Estimates, from a fitted model

# ML-estimated in-plane lattice constant [nm]; ML-estimated thermal conductivity [W/(m K)]; ML-estimated enthalpy of formation ΔH_f [eV/atom]; ML-estimated Youngs modulus [gigapascals]; ML-estimated highest optical phonon frequency [cm^-1]
ErAl2Pb (Fm-3m) = 0.5266 28.5 -0.40 90 262
langbeinite-type Rb2Ca2Be3F12 = 0.892 1.68 -3.7 54 820
NbBr3 (R-3m) = 0.658 1.57 -1.1 35 305
Sm4CdS (F-43m) = 1.107 1.42 -0.8 75 227
Lu1.65Pt1.05Ni19.95B6 (Fm-3m) = 1.116 19.9 -0.33 230 599
Cu6Te10Pb (P3121) = 0.806 2.93 -0.15 46 190
Mn2As2RuPd (I-42d) = 0.707 4.50 -0.40 110 268
BaGe4Pd9 (I4/mcm) = 0.801 12.2 -0.61 110 245